Formula & Space group & Method & Result \\
\hline
InSn₉ & No. 82 & ML-r2SCAN & cohesive energy of the solid 3.08 eV atom⁻¹ \\
Cd₆O₅F₇ & No. 5 & ML-r2SCAN+U & vt 1.85 km s⁻¹ \\
RbBr & No. 216 & ML-r2SCAN+rVV10 & magnetization M 0.000 Bohr magnetons per atom \\
I4/mmm Mn2Au(001) on Pm-3m HoTl(110) & - & ML-r2SCAN+rVV10 & contact potential difference Φ(Mn₂Au) − Φ(HoTl) 0.35 eV \\
TaRhPd & Cmcm & ML-r2SCAN & imaginary part of the dielectric constant due to interband transitions at 0.5 eV 40.6 \\
Ca₂Rh₃Bi₂ & No. 12 & ML-r2SCAN & average volume per atom 22.3 Å³/atom \\
Y₂MnAgC & No. 123 & ML-r2SCAN & Debye temperature (ΘD) 384 K \\
La2CaGa2 & R-3c & ML-r2SCAN & bulk resistivity × electron mean free path 37.4 ×10⁻¹⁶ Ω m² \\